non-crystalline Nb2O5-HfO2 (molar ratio 46:54)
functional: ML-r2SCAN+rVV10
remark: a learned potential made the glass
formation energy: -3.1 eV/atom

CuPd (110)/molybdenum disilicide-type molybdenum disilicide (001)
functional: ML-r2SCAN+rVV10
remark: this method failed a lab check
work of separation: 3.9 J/m²

orthorhombic O4SiZn2 in Fddd, no. 70
functional: ML-DFT-HSE06
estimated band gap: 4.5 eV

I4/mmm La2O2Te(101) on F-43m GaP(100)
functional: ML-r2SCAN+rVV10 with HSE06 band edges
valence offset (film less substrate): -0.4 eV